Estimates, from a fitted model

For each compound: ML-estimated highest phonon frequency [cm⁻¹]; ML-estimated Debye temperature [K]; ML-estimated compression modulus [GPa]; ML-estimated formation enthalpy [eV/atom]; ML-estimated volume per atom [Å³]
C₃K, 2333 282 27 0.11 18.74
Na₂Ti₂As₁.₉₅P₀.₀₅O, 531 263 58 -1.4 18.07
Bi2PdF8, 566 231 53 -2.2 14.79
Ca₂CoO₃F [I4/mmm, No. 139], 685 443 110 -2.8 12.16
CaFePbF7, 583 313 57 -3.0 13.96
potassium dysprosium bromide K₃DyBr₆, 198 144 14 -2.1 35.9
calcium cadmium oxide Ca₃Cd₂O₆, 549 421 110 -2.4 13.59
iron iridium oxide FeIrO₄, 749 491 260 -1.2 10.37
calcium magnesium molybdenum oxide Ca₂MgMoO₆, 803 565 140 -2.9 11.52
AuSeCl₀.₉₄Br₀.₀₆, 316 132 24 -0.21 25.3
hafnium rhenium ruthenium oxide Hf₂Re₂Ru₂O₁₅, 984 311 100 -2.1 14.50
KSeCAs, 1405 158 14 -0.19 26.8
samarium manganese barium oxide Sm₂MnBaO₆, 677 376 130 -3.2 13.77
PO₂, 1339 350 25 -2.2 13.53
yttrium copper telluride Y₇Cu₂Te₂, 186 247 57 -0.71 26.8
sodium orthophosphate, 1090 481 55 -2.5 12.43